Values estimated by a neural network:

With ML-r²SCAN, we obtain for monoclinic La4Hf3C3N12 in P21, no. 4 (at a temperature of 300 K) a frequency below which phonons contribute 90% of κ_L of 161 1/cm.

Calculations on orthorhombic Ba2TiSiN4 in Pca21, no. 29 (at a temperature of 300 K) with ML-r²SCAN yield a frequency below which phonons contribute 90% of κ_L of 356 1/cm.

Calculations on orthorhombic CaZnSnO4 in Imma, no. 74 (at a temperature of 300 K) with ML-r²SCAN yield a frequency below which phonons contribute 90% of κ_L of 191 1/cm.

With ML-r²SCAN, we obtain for orthorhombic RbH2AsO4 (at a temperature of 300 K) a frequency below which phonons contribute 90% of κ_L of 185 1/cm.

Calculations on tetragonal Li2BeSnSe4 in I-4, no. 82 (at a temperature of 300 K) with ML-r2SCAN+rVV10 yield a frequency below which phonons contribute 90% of κ_L of 82 1/cm.

With ML-r²SCAN, we obtain for tetragonal LiMg2AlS4 in I-42m, no. 121 (at a temperature of 300 K) a frequency below which phonons contribute 90% of κ_L of 170 1/cm.

With ML-r2SCAN+U, we obtain for orthorhombic Ca2BiMnO6 in Cmc21, no. 36 (at a temperature of 300 K) a frequency below which phonons contribute 90% of κ_L of 246 1/cm.

Calculations on Ba3LaMn2SbO10 in P1 (at 300 K) with ML-r2SCAN+U yield a frequency below which phonons contribute 90% of κ_L of 244 1/cm.

Calculations on orthorhombic ReCl4 in Pbca, no. 61 (at a temperature of 300 K) with ML-r2SCAN+rVV10 yield a frequency below which phonons contribute 90% of κ_L of 64.6 1/cm.

With ML-r2SCAN+rVV10, we obtain for triclinic GaSe2 in P-1, no. 2 (at a temperature of 300 K) a frequency below which phonons contribute 90% of κ_L of 97 1/cm.

With ML-r²SCAN, we obtain for rhombohedral CaSnF6 in R-3, no. 148 (at a temperature of 300 K) a frequency below which phonons contribute 90% of κ_L of 248 1/cm.

With ML-r2SCAN+rVV10, we obtain for monoclinic Tm2I5 in P21/m, no. 11 (at a temperature of 300 K) a frequency below which phonons contribute 90% of κ_L of 59.1 1/cm.

With ML-r²SCAN, we obtain for tetragonal La2MnMgAs2O2 in P-4m2, no. 115 (at a temperature of 300 K) a frequency below which phonons contribute 90% of κ_L of 261 1/cm.

Calculations on monoclinic ordered Ba0.25Sr0.25Ca0.5S in P2/m, no. 10 (at a temperature of 300 K) with ML-r2SCAN+rVV10 yield a frequency below which phonons contribute 90% of κ_L of 136 1/cm.

Calculations on tetragonal Cs4Mn3Cl10 in I4/mmm, no. 139 (at a temperature of 300 K) with ML-r2SCAN+U+rVV10 yield a frequency below which phonons contribute 90% of κ_L of 121 1/cm.

With ML-r²SCAN, we obtain for trigonal CaCd2Sb2 in P-3m1, no. 164 (at a temperature of 300 K) a frequency below which phonons contribute 90% of κ_L of 72.1 1/cm.

Calculations on trigonal Rb2Li2Cu2SeS2 in P3m1, no. 156 (at a temperature of 300 K) with ML-r²SCAN yield a frequency below which phonons contribute 90% of κ_L of 117 1/cm.

With ML-r²SCAN, we obtain for monoclinic La3YGeWO9 in C2/m, no. 12 (at a temperature of 300 K) a frequency below which phonons contribute 90% of κ_L of 167 1/cm.

With ML-r²SCAN, we obtain for Sc2InAsO8 in Cmmm (at 300 K) a frequency below which phonons contribute 90% of κ_L of 243 1/cm.

With ML-r²SCAN, we obtain for monoclinic NiY5S8 in P2/m, no. 10 (at a temperature of 300 K) a frequency below which phonons contribute 90% of κ_L of 135 1/cm.

With ML-r2SCAN+rVV10, we obtain for monoclinic ordered Hf0.5Zr0.5S3 in Pm, no. 6 (at a temperature of 300 K) a frequency below which phonons contribute 90% of κ_L of 130 1/cm.

With ML-r2SCAN+rVV10, we obtain for tetragonal In4Ge3SeS3 in I-42d, no. 122 (at a temperature of 300 K) a frequency below which phonons contribute 90% of κ_L of 83 1/cm.

With ML-r²SCAN, we obtain for monoclinic Cs3PO(CO3)(O2)2 in Cm, no. 8 (at a temperature of 300 K) a frequency below which phonons contribute 90% of κ_L of 71.4 1/cm.

Calculations on tetragonal Li4PuO5 in I4/m, no. 87 (at a temperature of 300 K) with ML-r2SCAN+U yield a frequency below which phonons contribute 90% of κ_L of 265 1/cm.

With ML-r²SCAN, we obtain for TbSc2AlS6 in R3 (at 300 K) a frequency below which phonons contribute 90% of κ_L of 139 1/cm.

Calculations on monoclinic YVO4 in C2/m, no. 12 (at a temperature of 300 K) with ML-r²SCAN yield a frequency below which phonons contribute 90% of κ_L of 252 1/cm.

With ML-r2SCAN+rVV10, we obtain for La2Y3Sc5Se15 in Pnma (at 300 K) a frequency below which phonons contribute 90% of κ_L of 135 1/cm.

With ML-r2SCAN+rVV10, we obtain for InGaSeS2 in Cmc21 (at 300 K) a frequency below which phonons contribute 90% of κ_L of 89 1/cm.

Calculations on Mg3ZnTe4 in P-43m (at 300 K) with ML-r2SCAN+rVV10 yield a frequency below which phonons contribute 90% of κ_L of 70.5 1/cm.

With ML-r2SCAN+rVV10, we obtain for C10H10N2S6Zn in C2/c (at 300 K) a frequency below which phonons contribute 90% of κ_L of 110 1/cm.

With ML-r²SCAN, we obtain for tetragonal BaGeN2 in I-42d, no. 122 (at a temperature of 300 K) a frequency below which phonons contribute 90% of κ_L of 258 1/cm.

With ML-r2SCAN+rVV10, we obtain for monoclinic Ca5GeSe6 in C2/m, no. 12 (at a temperature of 300 K) a frequency below which phonons contribute 90% of κ_L of 143 1/cm.